formula, symmetry, system, method, result
CsFeCrS4, C2/c, -, ML-r²SCAN shifted to the HSE06 gap, efficiency of an ideal solar cell 0.5 μm thick by direct absorption 27.5 %
"P63/mmc TiSe(10-10) on P3221 SiO2(10-11), fit 2", -, -, ML-r²SCAN+rVV10, shortest distance across 1.87 Å
Ag(111)/SiO2(101) (α-cristobalite type), -, -, ML-r²SCAN+rVV10, spacing 2.63 Å
InAgMgTi, "F-43m, no. 216", -, ML-r2SCAN, unscreened plasma energy of free electrons 3.07 eV
CoMoZr, "Imma, no. 74", -, ML-r2SCAN, cohesive energy 5.46 eV/atom
MnAs4O12, "P2_1/c, no. 14", -, ML-r²SCAN+U, mean field temperature 7.2 K
Ga2CaO4, "C2, no. 5", -, ML-r2SCAN, largest thickness coupling k2 7.50 %
NaO3, "Imm2, no. 44", -, ML-r²SCAN and HSE06, refractive index 1.504
CrFe3B6Ru, "Pmma, no. 51", -, ML-r2SCAN, states at Fermi level 0.303 per eV per atom
Ni3Cu, C2/m, -, ML-r2SCAN, interband ε2 (5 eV) 4.98
BaMo2P4O14, "C2/c, no. 15", T/K = 300, ML-r²SCAN+U, median free path (heat carriers) 6.3 nm
LaSb(100) [Fm-3m] on top of Er(0001) [P6_3/mmc], -, -, ML-r²SCAN+rVV10, contact potential 0.42 eV
CoSrKH6, "I4/mmm, no. 139", -, ML-r²SCAN with spin–orbit coupling, conduction spin splitting 0.0 meV
K2Rb4Ge6Bi3, "Cmmm, no. 65", -, ML-r²SCAN+rVV10, Poisson ratio 0.268
Bi9CaBa2, "R-3m, no. 166", -, ML-r2SCAN, elastic constant (C12) 36 GPa
LaMo2Al20, Fd-3m, -, ML-r2SCAN, density 3.75 g/cm³